Estimates for ideal, clean interfaces

{"compound": "I4/mcm W2B(211) on an Im-3m W(110) substrate", "method": "surrogate r2SCAN+rVV10", "work per unit area to separate the interface into two free surfaces [J/m²]": 6.3}
{"compound": "Pnma PtSi(100) on Fm-3m TaC(100)", "method": "surrogate r2SCAN+rVV10", "work per unit area to separate the interface into two free surfaces [J/m²]": 2.4}
{"compound": "Fm-3m Ir(100) on an I41/a CaWO4(001) substrate", "method": "surrogate r2SCAN+rVV10", "remark": "this method failed a lab check: work of separation", "work per unit area to separate the interface into two free surfaces [J/m²]": 1.1}
{"compound": "CuPd(110) coating on W-ended W2B(001)", "method": "surrogate r2SCAN+rVV10", "remark": "this method has passed no lab check, and failed one on pairs that react", "reversible work per unit area to separate the interface into two free surfaces [J/m²]": 4.9}
{"compound": "Fm-3m Fe3Si(100) on a Fm-3m Ba2MgWO6(100) substrate", "method": "surrogate r2SCAN+rVV10", "remark": "this method failed a lab check: work of separation", "work per unit area to separate the interface into two free surfaces [J/m²]": 3.4}
{"compound": "P63/mmc Nd(0001) on a Pm-3m ScPt3(111) substrate", "method": "surrogate r2SCAN+rVV10", "work per unit area to separate the interface into two free surfaces [J/m²]": 3.5}
{"compound": "I41/amd ThCl4(101) on a P41212 SiO2(001) substrate", "method": "surrogate r2SCAN+rVV10", "work per unit area to separate the interface into two free surfaces [J/m²]": 1.2}
{"compound": "Pm-3m FeCo(110) on a Cmcm YGe3(021) substrate", "method": "surrogate r2SCAN+rVV10", "work per unit area to separate the interface into two free surfaces [J/m²]": 3}
{"compound": "I4/mcm Nb5Ge3(110) on a Fm-3m Co(100) substrate", "method": "surrogate r2SCAN+rVV10", "work per unit area to separate the interface into two free surfaces [J/m²]": 4.6}
{"compound": "P63/mmc Co(10-11) on a Pm-3m SmRh(110) substrate", "method": "surrogate r2SCAN+rVV10", "work per unit area to separate the interface into two free surfaces [J/m²]": 3.3}
{"compound": "Im-3m K(110) on a P-6m2 NbN(10-12) substrate", "method": "surrogate r2SCAN+rVV10", "work per unit area to separate the interface into two free surfaces [J/m²]": 1.3}
{"compound": "Pm-3m BaSnO3(100) on an I4mm BaSrTi2O6(110) [perovskite (100)] substrate", "method": "surrogate r2SCAN+rVV10", "work per unit area to separate the interface into two free surfaces [J/m²]": 2.7}
{"compound": "Cmcm HfTe5(010) on a Fm-3m Mg2Ge(111) substrate", "method": "surrogate r2SCAN+rVV10", "remark": "this method failed a lab check: work of separation", "work per unit area to separate the interface into two free surfaces [J/m²]": 0.4}
{"compound": "Fd-3m LaPt2(110) on a Pm-3m ThTe(110) substrate", "method": "surrogate r2SCAN+rVV10", "work per unit area to separate the interface into two free surfaces [J/m²]": 2.7}
{"compound": "Pnma TiSi(110) on a Fm-3m Au(100) substrate", "method": "surrogate r2SCAN+rVV10", "work per unit area to separate the interface into two free surfaces [J/m²]": 2.7}
{"compound": "Fd-3m ScNi2(100) on a P4132 Mo3Al2C(100) substrate", "method": "surrogate r2SCAN+rVV10", "work per unit area to separate the interface into two free surfaces [J/m²]": 4.3}